formula; space group; method; states at the Fermi level [per eV per atom]
La6Co19B12Pt6Rh6; Amm2; ML-DFT-r2SCAN; 0.439
Ba6Zn3Sb12Pd3Au11; Cm; ML-r2SCAN+rVV10; 0.305